Estimated by a model fitted to DFT

According to estimated r2SCAN+rVV10, Fm-3m Ir(111) on P63/mmc PdTe(10-10) has a work of separation of 2.3 J/m².
At the estimated r2SCAN+rVV10 level, the ScPtSb(110) (F-43m)/B6As(10-11) (R-3m) interface shows a work of separation of 2.2 J/m².
According to estimated r2SCAN+rVV10, the Pd2Si(10-10) (P-62m)/YVO4(100) (I4_1/amd) interface (remark: this method failed a lab check: work of separation) has a work of separation of 1 J/m².
At the estimated r2SCAN+rVV10 level, the SrIn2P2(0001) (P6_3/mmc)/Ag2O3(110) (Fdd2) interface shows a work of separation of 3.3 J/m².
According to estimated r2SCAN+rVV10, the BiCuS2(100) (Pnma)/SrF2(111) (Fm-3m) interface has a work of separation of 0.4 J/m².
According to estimated r2SCAN+rVV10, the PtO2(100) (Pnnm)/FeSi(110) (P2_13) interface has a work of separation of 4.1 J/m².
At the estimated r2SCAN+rVV10 level, the Ag(110) (Fm-3m)/YCuS2(101) (Pnma) interface (remark: this method failed a lab check: work of separation) shows a work of separation of 1 J/m².
According to estimated r2SCAN+rVV10, the Ti6O(0001) (P-31c)/SrCO3(001) (Pnma) interface (remark: this method failed a lab check: work of separation) has a work of separation of 1.3 J/m².
At the estimated r2SCAN+rVV10 level, the WSi2(001) (I4/mmm)/Ni3P(110) (I-4) interface shows a work of separation of 3.3 J/m².
At the estimated r2SCAN+rVV10 level, Fm-3m Co(100) on Fd-3m ZnGa2O4(110) (remark: this method failed a lab check: work of separation) shows a work of separation of 1.4 J/m².
At the estimated r2SCAN+rVV10 level, the CaS(100) (Fm-3m)/KNdTe2(10-11) (R-3m) interface shows a work of separation of 0.3 J/m².
At the estimated r2SCAN+rVV10 level, the BaTiO3(110) (P4mm)/LaFeO3(100) (Pnma) interface shows a work of separation of 3 J/m².
At the estimated r2SCAN+rVV10 level, the PtCoO2(01-12) (R-3m)/LaGa2(10-12) (P6/mmm) interface shows a work of separation of 2.3 J/m².
At the estimated r2SCAN+rVV10 level, the Pd(100) (Fm-3m)/ScPtSb(100) (F-43m) interface (remark: this method failed a lab check: work of separation) shows a work of separation of 3.1 J/m².
At the estimated r2SCAN+rVV10 level, the Ca4P2O(110) (I4/mmm)/CaSnO3(01-12) (R-3) interface shows a work of separation of 1.1 J/m².
At the estimated r2SCAN+rVV10 level, the Sn(100) (I4_1/amd)/Pd4S(100) (P-42_1c) interface shows a work of separation of 2.8 J/m².
At the estimated r2SCAN+rVV10 level, the AlAs(110) (F-43m)/PbTiO3(100) (Pm-3m) interface shows a work of separation of 1.2 J/m².
According to estimated r2SCAN+rVV10, the PbTiO3(100) (P4mm)/TiO2(101) (I4_1/amd) interface has a work of separation of 1 J/m².
At the estimated r2SCAN+rVV10 level, the NbIr(100) (P4/mmm)/TaSi2(10-10) (P6_422) interface shows a work of separation of 4.6 J/m².
According to estimated r2SCAN+rVV10, the ZrW2(111) (Fd-3m)/HgF2(111) (Fm-3m) interface (remark: this method failed a lab check: work of separation) has a work of separation of 5.2 J/m².
According to estimated r2SCAN+rVV10, the HfO2(110) (Fm-3m)/Sc2O3(110) (Ia-3) interface has a work of separation of 3.4 J/m².
According to estimated r2SCAN+rVV10, the CuAu(001) (P4/mmm)/NbFeSb(100) (F-43m) interface (remark: this method failed a lab check: work of separation) has a work of separation of 2.9 J/m².
At the estimated r2SCAN+rVV10 level, the Os(0001) (P6_3/mmc)/LuMg(100) (Pm-3m) interface shows a work of separation of 4 J/m².
At the estimated r2SCAN+rVV10 level, P63/mmc PdTe(0001) on P63/mcm Sc5Ge3(0001) shows a work of separation of 3.7 J/m².